Estimated by a model fitted to DFT

PdCu3(110)/InF3(0001) interface / surrogate r2SCAN+rVV10 (remark: this method failed a lab check: work of separation) / work of separation: 0.89 J/m²
hexagonal MoTe2(0001)/ZnF2(110) interface / surrogate r2SCAN+rVV10 / work of separation: 0.29 J/m²
Pb(100)/TaS3(10-2) interface / surrogate r2SCAN+rVV10 / work of separation: 0.36 J/m²
Pm-3m NiAl(110) on Pm-3m CsPbBr3(100) / surrogate r2SCAN+rVV10 (remark: this method failed a lab check: work of separation) / work of separation: 0.52 J/m²
Bi(01-12)/PbO(100) interface / surrogate r2SCAN+rVV10 (remark: this method failed a lab check: work of separation) / work of separation: 0.29 J/m²
CuSe2(010)/rock-salt NbN(100) interface / surrogate r2SCAN+rVV10 / work of separation: 1.38 J/m²
Ir(001) coating on WSi2(101) (molybdenum disilicide type) / surrogate r2SCAN+rVV10 (remark: this method has passed no lab check, and failed one on pairs that react) / work of separation: 5.07 J/m²
Ti5Te4(110)/Pd(111) interface / surrogate r2SCAN+rVV10 / work of separation: 2.6 J/m²
Pt3Si(110)/LuNbO4(110) interface / surrogate r2SCAN+rVV10 (remark: this method failed a lab check: work of separation) / work of separation: 1.38 J/m²
Al(100)/Hf3Ge2(111) interface / surrogate r2SCAN+rVV10 / work of separation: 3.07 J/m²
FePd(101)/AlP(110) interface / surrogate r2SCAN+rVV10 (remark: this method failed a lab check: work of separation) / work of separation: 2.03 J/m²
Pt3Si(110)/BaAg5(11-21) interface / surrogate r2SCAN+rVV10 / work of separation: 2.44 J/m²
Cd(0001) coating on NaCl(110) (rock salt type) / surrogate r2SCAN+rVV10 (remark: this method failed a lab check: a work of adhesion's change between two substrates) / work of separation: 0.34 J/m²
HgIn(11-20)/SrS(100) interface / surrogate r2SCAN+rVV10 (remark: this method failed a lab check: work of separation) / work of separation: 0.57 J/m²
Ta(110) coating on NbO(110) (niobium monoxide type) / surrogate r2SCAN+rVV10 (remark: this method has passed no lab check, and failed one on pairs that react) / work of separation: 3.89 J/m²
Cmcm Hf3AlN(001) on P63/mmc Mg(10-11) / surrogate r2SCAN+rVV10 / work of separation: 2.53 J/m²
Al3Sc(111) coating on OsB2(110) (ruthenium diboride type) / surrogate r2SCAN+rVV10 (remark: this method has passed no lab check, and failed one on pairs that react) / work of separation: 3.28 J/m²
R-3m RbTbS2(10-14) on Ibam SiS2(110) / surrogate r2SCAN+rVV10 / work of separation: 0.2 J/m²
Ca(110)/Zr5Te4(100) interface / surrogate r2SCAN+rVV10 / work of separation: 1.13 J/m²
FeAs2(001)/Rb2PtCl6(111) interface / surrogate r2SCAN+rVV10 / work of separation: 0.72 J/m²
P63/mmc Mo2GaC(0001) on Fd-3m LaRh2(100) / surrogate r2SCAN+rVV10 / work of separation: 4.03 J/m²
A15 W(110)/Ho(10-11) interface / surrogate r2SCAN+rVV10 / work of separation: 3.9 J/m²
WC(10-11)/Ag2SO4(001) interface / surrogate r2SCAN+rVV10 (remark: this method failed a lab check: work of separation) / work of separation: 2.23 J/m²
Mo(110)/Ag3Sn(021) interface / surrogate r2SCAN+rVV10 / work of separation: 3.01 J/m²
CoAl(110) on Ga2O3(010) (β-gallia structure) / surrogate r2SCAN+rVV10 (remark: this method failed a lab check: a work of adhesion's change between two substrates) / work of separation: 2.61 J/m²
WC(10-11)/IrO2(100) interface / surrogate r2SCAN+rVV10 / work of separation: 4.16 J/m²
I41/amd Sn(110) on I-42m Ag2BaGeS4(110) / surrogate r2SCAN+rVV10 (remark: this method failed a lab check: work of separation) / work of separation: 1.05 J/m²
Cmmm BiTi8O7(010) on P63/mmc Hf(0001) / surrogate r2SCAN+rVV10 / work of separation: 2.87 J/m²
Co2FeAl(100)/NaCl(100) interface / surrogate r2SCAN+rVV10 (remark: this method failed a lab check: work of separation) / work of separation: 0.53 J/m²
P6/mmm YSi2(11-20) on I4/m Hf5Te4(110) / surrogate r2SCAN+rVV10 / work of separation: 1.21 J/m²
TaN(11-20) (P-62m)/Ag(100) interface / surrogate r2SCAN+rVV10 / work of separation: 1.58 J/m²
V(100)/TiSi2(010) (Fddd) interface / surrogate r2SCAN+rVV10 / work of separation: 3.92 J/m²